Machine-learning estimates, not calculations

formula  theory  remark  work of separation [J/m²]
P-3m1 platinum ditelluride (0001) on top of I-42d silica(001)  estimated r2SCAN+rVV10  this method failed a lab check: work of separation  0.6
Fd-3m LaPt2(110) on top of Pnma beryllium aluminate (010)  estimated r2SCAN+rVV10  this method failed a lab check: work of separation  1.7
C2/m Ni3Sn4(100) on top of P63/mcm Hf5Si3(0001)  estimated r2SCAN+rVV10  -  4
Fm-3m ThGe(100) on P6/mmm YCo5(0001)  estimated r2SCAN+rVV10  -  3.3
P-421c tetrapalladium sulfide (110) on top of Cmcm BaPd(010)  estimated r2SCAN+rVV10  -  2.2
I4/mmm TiGa3(001) on top of P-6m2 niobium nitride (10-12)  estimated r2SCAN+rVV10  -  3.4
P63/mmc BaAgSb(0001) on Cmce LaOS(111)  estimated r2SCAN+rVV10  -  0.9
P6/mmm FeSn(10-10) on R-3 CaSnF6(01-12)  estimated r2SCAN+rVV10  this method failed a lab check: work of separation  0.6
Fm-3m scandium monoselenide (100) on top of F-43m zinc telluride (100)  estimated r2SCAN+rVV10  this method failed a lab check: work of separation  0.5
Fm-3m palladium(110) on top of Pm-3m MgPd(111)  estimated r2SCAN+rVV10  -  3.8
Im-3m tungsten(110) on top of Fd-3m HfMo2(110)  estimated r2SCAN+rVV10  -  5.4
F-43m indium phosphide (100) on top of R-3m copper gallium oxide (01-12)  estimated r2SCAN+rVV10  -  0.8